Estimated by a model fitted to DFT

Crystal & Method & Interfacial work of separation [J m⁻²] \\
\hline
CaAgP(10-10) [P-62m] on top of rubidium hexachloroplatinate (111) [Fm-3m] & ML-predicted r2SCAN+rVV10 & 0.96 \\